{"compound": "Ca0.5Pb0.5Zr0.25Hf0.75O3/La0.5Bi0.5Sc0.5Lu0.5O3 interface, (001) orientation, at the in-plane lattice constant of PbZrO3", "method": "an ML model of a dielectric-dependent hybrid + spin-orbit coupling", "remark": "this method failed a lab check", "conduction band offset ΔEc (positive if lower in the first layer) [eV]": -0.75}
{"compound": "BiSc0.25Al0.75O3/SrTiO3 interface, (001) orientation, at the in-plane lattice constant of AgNbO3", "method": "an ML model of a dielectric-dependent hybrid + spin-orbit coupling", "remark": "this method failed a lab check", "conduction band offset ΔEc (positive if lower in the first layer) [eV]": -0.11}